Learned estimates of DFT results for possibly hypothetical materials (not simulated directly)

Task: estimate the ML-r2SCAN meta-GGA result for Au2PdPt (Pm-3m, cubic).
Answer: θ_D (from mean phonon frequency) 206 K

Q: What does ML-r²SCAN+rVV10 give for NS2 (C2)?
A: The θ_D (from mean phonon frequency) is 692 K.

Q: What does ML-r2SCAN meta-GGA give for C2CeZr (I41/amd, tetragonal)?
A: The θ_D (from mean phonon frequency) is 552 K.

Task: estimate the ML-r2SCAN meta-GGA result for HfMgN2 (R-3m, rhombohedral).
Answer: θ_D (from mean phonon frequency) 702 K

Q: What does ML-r²SCAN+U give for MgNiZrO4 (Imma)?
A: The θ_D (from mean phonon frequency) is 692 K.

Task: estimate the ML-r2SCAN meta-GGA result for Ti2CP (P63/mmc).
Answer: θ_D (from mean phonon frequency) 676 K

Task: estimate the ML-r2SCAN meta-GGA result for CsNpNbCu3Se6 (P21/c).
Answer: θ_D (from mean phonon frequency) 256 K

Task: estimate the ML-r²SCAN+U result for Mo2O14P4Ra (C2/c, monoclinic).
Answer: θ_D (from mean phonon frequency) 943 K

Q: What does ML-r2SCAN meta-GGA give for AlLu2O9Rh3 (Cm, monoclinic)?
A: The θ_D (from mean phonon frequency) is 736 K.

Q: What does ML-r2SCAN meta-GGA give for Zr6Pt7Os16 (Fm-3m)?
A: The θ_D (from mean phonon frequency) is 271 K.

Task: estimate the ML-r2SCAN meta-GGA result for Zr2SnC (P63/mmc).
Answer: θ_D (from mean phonon frequency) 487 K

Q: What does ML-r2SCAN meta-GGA give for Al5B2Cu5 (F-43m, cubic)?
A: The θ_D (from mean phonon frequency) is 511 K.